# Predictions of a model fitted to DFT for known or invented materials

We ran ML-r2SCAN on CaAg2SrS4 in Imma and found that its fraction of incident sunlight absorbed by an opaque specimen is 63.8 %.
We ran ML-r2SCAN on Pt3HgCd2 in P4/nmm and found that its fraction of incident sunlight absorbed by an opaque specimen is 35.1 %.
When Ca2Pt3Al4Ge in P-4m2 is calculated with ML-r2SCAN, the fraction of incident sunlight absorbed by an opaque specimen is 31.5 %.
When ScOsZn11 in C2/m is calculated with ML-r2SCAN, the fraction of incident sunlight absorbed by an opaque specimen is 36.8 %.
When Y3PS2 in Immm is calculated with ML-r2SCAN, the fraction of incident sunlight absorbed by an opaque specimen is 36.9 %.
When Sc6Mn2Ga in Immm is calculated with ML-r2SCAN, the fraction of incident sunlight absorbed by an opaque specimen is 43.4 %.
When ZrGa3Pd3Pt6Au2 in Pm is calculated with ML-r2SCAN, the fraction of incident sunlight absorbed by an opaque specimen is 40.0 %.
When Na2Li4Hf2Nb4Rh3 in P2/m is calculated with ML-r2SCAN, the fraction of incident sunlight absorbed by an opaque specimen is 43.9 %.
We ran ML-r²SCAN+rVV10 on Ba11Fe3Ag2N in P4/mmm and found that its fraction of incident sunlight absorbed by an opaque specimen is 51.1 %.
When SrPdAuSb2 in I-4m2 is calculated with ML-r2SCAN, the fraction of incident sunlight absorbed by an opaque specimen is 48.4 %.
We ran ML-r²SCAN+rVV10 on BaLaPdPt in Pmmn and found that its fraction of incident sunlight absorbed by an opaque specimen is 52.3 %.
When AgNi5V4 in P4/mmm is calculated with ML-r2SCAN, the fraction of incident sunlight absorbed by an opaque specimen is 36.0 %.
We ran ML-r2SCAN on RbSr16Ni24Ag7Ge4P28 in C2 and found that its fraction of incident sunlight absorbed by an opaque specimen is 52.3 %.
We ran ML-r2SCAN on IrAu2Zn2 in Cmmm and found that its fraction of incident sunlight absorbed by an opaque specimen is 35.8 %.
When Ta11Cu2Pt7W8 in C2/m is calculated with ML-r2SCAN, the fraction of incident sunlight absorbed by an opaque specimen is 39.0 %.
We ran ML-r2SCAN on ordered ZrGa0.25Al0.75 in Pmm2 and found that its fraction of incident sunlight absorbed by an opaque specimen is 48.0 %.
When MoNi14Si in Pmmm is calculated with ML-r2SCAN, the fraction of incident sunlight absorbed by an opaque specimen is 30.5 %.
When Sc3Al3N in Fd-3m is calculated with ML-r2SCAN, the fraction of incident sunlight absorbed by an opaque specimen is 46.8 %.
We ran ML-r2SCAN on La3V4Si2Bi2C2 in P-3m1 and found that its fraction of incident sunlight absorbed by an opaque specimen is 49.0 %.
We ran ML-r2SCAN on Mg5PdZn4 in P4/mmm and found that its fraction of incident sunlight absorbed by an opaque specimen is 15.0 %.
We ran ML-r2SCAN on MgPd4Rh2 in P-31m and found that its fraction of incident sunlight absorbed by an opaque specimen is 26.7 %.
We ran ML-r2SCAN on YCo2SiC in Cmcm and found that its fraction of incident sunlight absorbed by an opaque specimen is 48.1 %.
We ran ML-r2SCAN on Ba8Au5Ge in I-4 and found that its fraction of incident sunlight absorbed by an opaque specimen is 48.5 %.
When MoSc5Co4 in P4/mmm is calculated with ML-r2SCAN, the fraction of incident sunlight absorbed by an opaque specimen is 45.1 %.